Estimates, from a fitted model

# ML-estimated bulk modulus B [gigapascals]; ML-estimated volume per atom [Å³]; ML-estimated highest phonon frequency [cm⁻¹]
Sc₂PbBr₈, 16 32.0 264
Al₂Si₃Pt₃O₁₂, 210 10.11 965
Ti₀.₉₂V₀.₀₈C₀.₉₈ (Fm-3m, No. 225), 250 10.43 652
TiN₂, 310 8.62 872
TbCd₃As₂Pd₂Rh₂, 110 17.82 261
C₆S, 42 11.28 1826
K₂Pr₅ErO₁₂, 100 15.87 633
RbI₃, 6.3 45.6 166
Sr₆SiW₂N₆O₃, 100 15.75 1083
SrMg(SiO₃)₂, 100 11.64 1084
Pd₂OSe, 130 15.42 506
Tb₂Ru₂O₇, 200 11.97 694
Br₂Eu, 29 31.8 146
TaTe3Si, 40 27.5 518
BaTe₀.₉Se₀.₁, 33 41.4 116
SnH, 22 20.6 1510